GaP0.4375As0.5625/Ga0.75Al0.25P grown on GaAs0.625Sb0.375(001) by ML-HSE06+SOC (remark: this method failed a lab check) => electron barrier from the first layer into the second -0.14 eV
Ge0.5Si0.5/Ge0.625Si0.375 grown on Si0.75Ge0.25(110) by ML-HSE06+SOC (remark: this method failed a lab check) => electron barrier from the first layer into the second 0.03 eV